Learned estimates of DFT results for materials that may not exist (not simulated directly)

KCl(110) on a Ca3GeO(110) substrate; ML-r2SCAN+rVV10 (remark: this method failed a lab check); interface separation energy: 0.63 J/m2
CH3ClN4O4 (space group P21/c), C on H's site; ML-r2SCAN with HSE06 band edges (remark: further charges may be stable); trap level E_t − E_v (0/+): 2.55 eV
Ca2Sr2Ba2KH5S4 (space group #68), S vacancy migration, ion charge: -2, path: the easiest; ML-r2SCAN+rVV10 on a learned potential's paths; migration energy: 1.64 eV
Hf5BSb2 (space group I4/mcm), (101) surface; ML-r2SCAN meta-GGA; adsorption energy of CO calculated with the r²SCAN functional: -3.41 eV
ordered Hg0.5Cd0.5Te (space group #115), H in an interstitial position; an ML model of the study of a defect (r2SCAN+rVV10, against HSE06's band edges) (remark: further charges may be stable); defect formation enthalpy at mid-gap E_F under the growth conditions most favourable to the defect: 1.42 eV
GaBa3S4I (space group #62); ML-HSE06 hybrid DFT; electronic dielectric constant: 4.60
PdAlZn6 (space group P4/mmm); ML-r2SCAN meta-GGA; ω_p: 7.86 eV
a-SiO2/(Pm,Tm)O_x/a-HfO2 (interlayer with Pm:Tm = 50:50 and 10.9×10¹⁴ cations cm⁻²); ML-r2SCAN meta-GGA (remark: a learned potential made the glass; this method failed a lab check; the HfO2 is largely crystalline); V_th shift: -0.404 V
Zn5Ga15Pt4Rh16 (space group P4/mmm); ML-r2SCAN, quasi-harmonic to first order; direction-averaged linear expansion coefficient α_L(300 K) computed with the r2SCAN functional: 11.1 ppm/K
MgBa2Sb2O8 (space group #12), (001) surface, from the bulk band edges; ML-r2SCAN meta-GGA; ionization energy: 5.42 eV
amorphous Ta/Sc/Ba-doped SiO2 (9 cation % Ta, 6 cation % Sc and 5 cation % Ba); an ML model of a learned potential; density: 2.86 g cm⁻³
KLiSeO4 (space group #19); ML-r2SCAN meta-GGA; effective hole mass: 12.3 m_0
PdNiMg3O6 (space group #167); ML-r2SCAN meta-GGA; static dielectric constant κ: 12.5
Mo3Ni2K2O12 (space group #14); ML-HSE06, on the structure from r2SCAN+U; electronic dielectric constant: 3.22
amorphous Sc76Zr15Ta9 oxynitride with 67% N; ML-r2SCAN+rVV10 (remark: a learned potential made the glass); Young modulus: 153 GPa
Sn5Pu3Y2Rb6S14 (space group #47); ML-r2SCAN meta-GGA; E_form: -1.50 eV atom⁻¹